Neural-network predictions for known or invented materials.

We ran ML-r2SCAN+rVV10 on monoclinic Sr6Bi2SbSe3 (C2/m) and found that its interband ε2 (0.75 eV) is 0.472.